TiSn2MoO6 [Fdd2] (temperature: 300) was studied in ML-r2SCAN+rVV10, where its average lattice thermal conductivity κ_L at 300 K without isotope scattering (Boltzmann transport equation, r2SCAN) equals 2.24 W/m-K.
Within ML-r2SCAN+rVV10, AgTl5Te8 [P-42m, No. 111] is found to have an average lattice thermal conductivity κ_L at 300 K without isotope scattering (Boltzmann transport equation, r2SCAN) of 0.49 W/m-K.